Estimated by a model fitted to DFT

Crystal; Theory; Remark; Work of separation [J/m²]
orthorhombic ZrGe₂(010)/SiC(100) (F4̄3m) interface; ML-estimated r2SCAN+rVV10; this method failed a lab check: work of separation; 4.07
Pm-3m HoTl(111) on Pm-3m SrMg(111); ML-estimated r2SCAN+rVV10; -; 1.72
P4/mmm NbIr(100) on R-3m Ba2PCl(01-12); ML-estimated r2SCAN+rVV10; this method failed a lab check: work of separation; 1.47
anti-ThCr2Si2-type Gd₂BiO₂(001)/rhombohedral LiPb(011̄2) interface; ML-estimated r2SCAN+rVV10; -; 1.32
Fm-3m Ag(100) on R-3m CuAlO2(01-12); ML-estimated r2SCAN+rVV10; this method failed a lab check: work of separation; 0.95
P63/mcm Zr5Si3(10-10) on Pm-3m ScAl3(100); ML-estimated r2SCAN+rVV10; -; 3.15
P6/mmm SrAg5(10-10) on I4/mcm Fe2B(001); ML-estimated r2SCAN+rVV10; -; 2.25
Au(001) on Nb2C(0001) (anti-CdI2 structure); ML-estimated r2SCAN+rVV10; this method has passed no lab check, and failed one on pairs that react; 4.22
cubic V₃Sn(100)/cubic ZrN(100) interface; ML-estimated r2SCAN+rVV10; -; 3.04
Fm-3m Al(110) on P4132 Nb3Al2C(110); ML-estimated r2SCAN+rVV10; -; 3.24
orthorhombic ScGe(111)/fcc Rh(110) interface; ML-estimated r2SCAN+rVV10; -; 4.05
cubic RuAl(100)/L10 MnPt(101) interface; ML-estimated r2SCAN+rVV10; -; 4.61
hexagonal TiSe(101̄0)/hexagonal Co(101̄1) interface; ML-estimated r2SCAN+rVV10; -; 2.83
orthorhombic MoO₃(100)/orthorhombic CaH₂(001) interface; ML-estimated r2SCAN+rVV10; -; 0.77
hexagonal WN(0001)/cubic AlP(111)A interface; ML-estimated r2SCAN+rVV10; this method failed a lab check: work of separation; 3.69
fluorite-type NiSi₂(111)/X₁-La₂SiO₅(010) interface; ML-estimated r2SCAN+rVV10; this method failed a lab check: work of separation; 1.16
fcc Pt(111)/body-centered tetragonal In(101) interface; ML-estimated r2SCAN+rVV10; -; 3.21
HfO₂(001) (Pbca)/rock-salt TbN(100) interface; ML-estimated r2SCAN+rVV10; -; 1.95
antiperovskite Ti₃InN(111)/α-BiNbO₄(010) interface; ML-estimated r2SCAN+rVV10; this method failed a lab check: work of separation; 2.21
L12 ThRh₃(100)/cubic LuNiSb(100) interface; ML-estimated r2SCAN+rVV10; this method failed a lab check: work of separation; 3.59
cubic RbI(100)/SiO₂(100) (P4₁2₁2) interface; ML-estimated r2SCAN+rVV10; -; 1.07
trigonal Ta₂C(0001)/cubic NbO(100) interface; ML-estimated r2SCAN+rVV10; -; 4.47
P42/mnm MgTa2O6(100) on Fm-3m RbCl(100); ML-estimated r2SCAN+rVV10; -; 0.47
Pnma YScO3(100) on Fm-3m KF(100); ML-estimated r2SCAN+rVV10; -; 0.7
P6/mmm YB2(10-11) on Im-3m Nb(100); ML-estimated r2SCAN+rVV10; -; 3.52
interface between Sc(0001) and HfSiO₄(101); ML-estimated r2SCAN+rVV10; this method failed a lab check: a work of adhesion's change between two substrates; 2.04
tetragonal Zr₂Si(001)/orthorhombic CaBr₂(010) interface; ML-estimated r2SCAN+rVV10; this method failed a lab check: work of separation; 0.76
Pd(111) on Ta2O5(110) (B-type pentoxide structure); ML-estimated r2SCAN+rVV10; this method failed a lab check: a work of adhesion's change between two substrates; 1.26
rhombohedral LaCuO₃(011̄2)/sulvanite-type Cu₃VSe₄(100) interface; ML-estimated r2SCAN+rVV10; this method failed a lab check: work of separation; 1.15
fluorite ThO₂(110)/rhombohedral Ba₂NF(101̄4) interface; ML-estimated r2SCAN+rVV10; -; 1.33
hexagonal V₂AlC(0001)/spinel MgSc₂S₄(110) interface; ML-estimated r2SCAN+rVV10; this method failed a lab check: work of separation; 2.01
I4/mcm CoSn2(110) on P63/mmc Zn(0001); ML-estimated r2SCAN+rVV10; -; 1.62